* Sc2BaF8 (C2/m): ML-r2SCAN meta-GGA bulk modulus B 101 GPa
* NaBiTeS (Cc): ML-r2SCAN+rVV10 me* 0.250 m_e
* 6H SiC(0001)B/MgBe2N2(0001) (P-3m1) heterointerface, coincidence cell 2: ML-r2SCAN+rVV10 with HSE06 band edges VBO (film − the substrate) 0.25 eV
* La2Sn5 in contact with 6H-SiC(0001): ML-r2SCAN meta-GGA interfacial energy 1.51 J m-2
* BeF2(10-10) (P3121)/AlGaAs2(112) (P-4m2) [zincblende (110)] interface: ML-r2SCAN+rVV10 (remark: this method failed a lab check) interface separation energy 0.91 J m-2
* amorphous As57Y18In25: ML-r2SCAN meta-GGA (remark: a learned potential made the glass) static dielectric constant ε0 21.5
* SiSnGeO2 (P-1): ML-HSE06 hybrid DFT optical dielectric constant 7.18
* SnIn5Sb3Se (P1): ML-HSE06 with spin-orbit coupling where it matters, over all directions me* 0.050 m_e
* CoGa3 in contact with SiGe(110): ML-r2SCAN meta-GGA interfacial energy 0.86 J m-2
* amorphous As20Si12Ga25Te26Se17: an ML model of a learned potential volumetric mass density 4.59 g cm⁻³
* Au6Mg2B (P63mc): ML-r2SCAN meta-GGA ΔHf -0.23 eV per atom
* rutile-structured ZnF2(110) covered by Tl(0001): ML-r2SCAN+rVV10 (remark: this method failed a lab check) work of interfacial separation per unit area 0.50 J m-2
* TiAl(101) (P4/mmm)/ZrAl3(001) (I4/mmm) interface: ML-r2SCAN+rVV10 (remark: this method failed a lab check) interface separation energy 3.41 J m-2
* Cu3Ti3Ba2P16 (Cmmm): ML-r2SCAN meta-GGA bulk modulus B 84 GPa
* P-3m1 Sm2O2S(01-11) on Pnma YScO3(001), fit 4: ML-r2SCAN+rVV10 (remark: this method failed a lab check) interface separation energy 1.30 J m-2
* amorphous HfO2 covered by Y3Mg: ML-r2SCAN meta-GGA (remark: a learned potential made the glass; this method failed a lab check) Φm,eff 3.28 eV